Surrogate-model predictions

Q: What does estimated r2SCAN+rVV10 give for cubic LaMg3(100) with a cubic NbIr3(100) overlayer?
A: The work of interfacial separation is 3.68 J/m2.

Task: estimate the estimated r2SCAN+rVV10 result for a film of iridium(111) on rutile-type iridium oxide (101) (remark: this method has passed no lab check, and failed one on pairs that react).
Answer: work of separation (WoS) 2.78 J/m2

Q: What does estimated r2SCAN+rVV10 give for Pmmn Cu3Ge(001) on P-3m1 HfTe2(0001)?
A: The work of interfacial separation is 0.76 J/m2.

Q: What does estimated r2SCAN+rVV10 give for cubic ruthenium monosilicide (100) with an orthorhombic AlInN2(010) [wurtzite (10-10)] overlayer?
A: The work of interfacial separation is 2.3 J/m2.

Task: estimate the estimated r2SCAN+rVV10 result for cubic potassium hexachloroplatinate (111) with a tetragonal yttrium pyrogermanate (100) overlayer.
Answer: work of interfacial separation 0.53 J/m2

Q: What does estimated r2SCAN+rVV10 give for hexagonal molybdenum disulfide (0001) with a hexagonal BaTiSi3O9(0001) overlayer?
A: The work of interfacial separation is 0.34 J/m2.

Task: estimate the estimated r2SCAN+rVV10 result for tetragonal InGaP2(100) [zincblende (110)] with a hexagonal PtSb(10-10) overlayer (remark: this method failed a lab check: work of separation).
Answer: work of interfacial separation 1.42 J/m2

Task: estimate the estimated r2SCAN+rVV10 result for tungsten(110) [Pm-3n] with a cubic praseodymium dihydride (110) overlayer.
Answer: work of interfacial separation 2.7 J/m2

Q: What does estimated r2SCAN+rVV10 give for cubic bismuth ruthenate (111) with a monoclinic Ir4Si5(10-1) overlayer?
A: The work of interfacial separation is 2.55 J/m2.

Q: What does estimated r2SCAN+rVV10 give for orthorhombic barium magnesium fluoride (010) with a monoclinic copper germanium sulfide (010) overlayer?
A: The work of interfacial separation is 0.27 J/m2.

Q: What does estimated r2SCAN+rVV10 give for P21212 Pd7Se4(010) on Amm2 BaTiO3(100) (remark: this method failed a lab check: work of separation)?
A: The work of interfacial separation is 1.1 J/m2.

Task: estimate the estimated r2SCAN+rVV10 result for orthorhombic Ba3GeO(010) with a cubic ErMg(110) overlayer (remark: this method failed a lab check: work of separation).
Answer: work of interfacial separation 1.17 J/m2

Q: What does estimated r2SCAN+rVV10 give for monoclinic zirconium trisulfide (001) with a tetragonal krypton difluoride (101) overlayer?
A: The work of interfacial separation is 0.21 J/m2.

Q: What does estimated r2SCAN+rVV10 give for P4/mmm FePd(001) on Pm-3m NdCd(110)?
A: The work of interfacial separation is 2.95 J/m2.

Q: What does estimated r2SCAN+rVV10 give for a film of magnesium(0001) on Zr-terminated aluminium diboride-type zirconium diboride (0001) (remark: this method has passed no lab check, and failed one on pairs that react)?
A: The work of separation (WoS) is 2.39 J/m2.

Task: estimate the estimated r2SCAN+rVV10 result for a film of vanadium(110) on Ta-terminated ε-Fe2N-type ditantalum nitride (10−11) (remark: this method has passed no lab check, and failed one on pairs that react).
Answer: work of separation (WoS) 5.08 J/m2

Q: What does estimated r2SCAN+rVV10 give for cubic nickel(110) with a tetragonal dimolybdenum boride (211) overlayer?
A: The work of interfacial separation is 4.53 J/m2.

Q: What does estimated r2SCAN+rVV10 give for hexagonal vanadium diboride (10-12) with a trigonal Co2AlSi2(11-20) overlayer?
A: The work of interfacial separation is 3.54 J/m2.

Q: What does estimated r2SCAN+rVV10 give for tetragonal hafnium oxide (101) with a monoclinic bismuth oxide (010) overlayer?
A: The work of interfacial separation is 0.62 J/m2.

Task: estimate the estimated r2SCAN+rVV10 result for cubic gallium arsenide (100) with an orthorhombic Ba5Sb4(100) overlayer.
Answer: work of interfacial separation 1.02 J/m2

Task: estimate the estimated r2SCAN+rVV10 result for tetragonal Mn3Ga(001) with a hexagonal PtSn(10-10) overlayer.
Answer: work of interfacial separation 2.43 J/m2

Q: What does estimated r2SCAN+rVV10 give for orthorhombic dicalcium germanide (100) with a tetragonal niobium phosphide (001) overlayer (remark: this method failed a lab check: work of separation)?
A: The work of interfacial separation is 1.88 J/m2.

Task: estimate the estimated r2SCAN+rVV10 result for Fm-3m Pb(111) on I-42d ZnSnSb2(100) (remark: this method failed a lab check: work of separation).
Answer: work of interfacial separation 0.66 J/m2

Task: estimate the estimated r2SCAN+rVV10 result for hexagonal titanium diboride (10-12) with a hexagonal pentatitanium trisilicide (10-10) overlayer.
Answer: work of interfacial separation 4.31 J/m2